{"compound": "ZnSr₃Te₄", "space_group": "P4̄3m, no. 215", "system": "point defect Te_Zn, under the most favorable growth conditions for the defect", "method": "ML-r²SCAN with HSE06 band edges", "remark": "further charges may be stable", "formation energy (E_F = E_g/2) [eV]": 1.24}